Surrogate-model predictions

A fluorine atom occupying an oxygen site next to yttrium on the silicon site in Si2N2O (Cmc21) was studied in ML-estimated HSE06, where its neutral complex dissociation energy equals 5.33 eV.
The C_Hf-P_Hf pair in HfO2 (Pca21) was studied in ML-HSE06, where its binding energy (positive if they attract) (C_Hf(0) + P_Hf(+1) → C_Hf–P_Hf(+1)) equals 1.27 eV.
Within estimated HSE06, the nearest-neighbour pair of the Ga_Al substitutional defect and P on the O sublattice in alpha-Al2O3 (R-3c) is found to have an energy released by the reaction Ga_Al(0) + P_O(+5) → Ga_Al–P_O(+5) of 0.56 eV.
A single La atom replacing Zr immediately neighbouring a single Se atom replacing O in monoclinic ZrO2 (P21/c) was studied in surrogate HSE06, where its binding energy (positive if they attract) (Fermi level at mid-gap) equals 0.32 eV.
Within estimated HSE06, Mg on Mo's site next to interstitial F in 2H-MoS2 (P63/mmc) is found to have a charge-neutral pair binding energy of 1.04 eV.
The Bi-on-Si substitution with an extra Co atom between lattice sites as its nearest neighbour in 3C-SiC was studied in ML-predicted HSE06, where its binding energy for Bi_Si(+1) + Co_i(+1) → Bi_Si–Co_i(+2) equals -0.55 eV.
A vacant Al site directly beside As on the N sublattice in wurtzite AlN (P63mc) was studied in ML-estimated HSE06, where its defect-pair binding energy for As_N(+3) + v_Al(+1) → As_N–v_Al(+4) equals 6.4 eV.
Within ML-predicted HSE06, K at an interstitial site and O at an interstitial site on neighbouring sites in alpha-quartz SiO2 is found to have a binding energy of the +2 complex of -0.76 eV.
Within ML-HSE06, a single Na interstitial next to Be occupying one Ga site in beta-Ga2O3 (C2/m) is found to have a binding energy associated with Be_Ga(-1) + Na_i(+1) → Be_Ga–Na_i(0) of 1.05 eV.
Within ML-HSE06, a vacant Zn site immediately neighbouring one Sc atom in place of a host Zn atom in wurtzite ZnO is found to have a binding energy (positive if they attract) (Sc_Zn(+1) + v_Zn(-1) → Sc_Zn–v_Zn(0)) of 0.75 eV.
Within ML-predicted HSE06, a complex of a Nb_Ga substitution and substitutional W on the In sublattice in In0.5Ga0.5As, with In and Ga in alternate (001) planes (the real alloy is mostly random) is found to have a binding energy when E_F lies at the conduction band's bottom of 0.23 eV.
La replacing a Ga atom next to a N_i interstitial in InGaZnO4 (P2/m) (an ordered alloy) was studied in estimated HSE06, where its fixed-charge binding energy (q = -1) equals 0.31 eV.
Within ML-HSE06, the Hf_Sn-In_Sn pair in rutile SnO2 (P42/mnm) is found to have a binding energy of the complex formed via Hf_Sn(0) + In_Sn(-1) → Hf_Sn–In_Sn(-1) of 0.11 eV.
Within surrogate HSE06, a Zn_Ga substitution next to interstitial Co in wurtzite GaN (P63mc) is found to have a stabilization energy of the pair in Zn_Ga(0) + Co_i(+2) → Zn_Ga–Co_i(+2) of 1.6 eV.
Zr on Mg's site next to interstitial Mg in MgO (Fm-3m) was studied in ML-estimated HSE06, where its binding energy in the neutral charge state equals 1.16 eV.
Al on Si's site next to Zn on Si's site in diamond cubic Si was studied in surrogate HSE06, where its complex binding energy for total charge -1 equals 0.89 eV.
Within ML-predicted HSE06, a nearest-neighbor pair of I on the Ge site and a B_Ge substitution in diamond-cubic Ge (Fd-3m) is found to have a complex binding energy with E_F at mid-gap of 0.64 eV.
Within ML-HSE06, the first-neighbour pair formed by Ga at a site normally held by B and the Ta_B substitutional defect in h-BN (P63/mmc) is found to have a binding energy associated with Ga_B(0) + Ta_B(-1) → Ga_B–Ta_B(-1) of 1.13 eV.
Within surrogate HSE06, a nearest-neighbor pair of strontium at a gallium site and silicon substituting for gallium in zinc-blende GaSb is found to have a binding energy associated with Si_Ga(+1) + Sr_Ga(-1) → Si_Ga–Sr_Ga(0) of 0.34 eV.
The La_Si substitutional defect and a single N vacancy side by side in beta-Si3N4 was studied in surrogate HSE06, where its binding energy (positive if they attract) (La_Si(-1) + v_N(0) → La_Si–v_N(-1)) equals 2.74 eV.
Ga substituting for O with Sb at a site normally held by Ge as its nearest neighbour in rutile GeO2 (P42/mnm) was studied in surrogate HSE06, where its complex binding energy, Ga_O(+5) + Sb_Ge(+1) → Ga_O–Sb_Ge(+6) equals -1.79 eV.
Within estimated HSE06, a pair made of substitutional vanadium and N at an interstitial site in diamond (C) is found to have a binding energy (> 0 is attractive) for vanadium_C (q = 0) + Nᵢ (q = 0) -> (vanadium_C-Nᵢ) (q = 0) of 3.06 eV.
Within ML-HSE06, a single S atom replacing P and an extra Ni atom between lattice sites side by side in zinc-blende InP (F-43m) is found to have a binding energy evaluated at mid-gap of 0.04 eV.
Mg on Ti's site next to interstitial Li in anatase TiO2 was studied in ML-predicted HSE06, where its binding energy (attraction positive) for Mg_Ti(+1) + Li_i(+1) → Mg_Ti–Li_i(+2) equals 0.15 eV.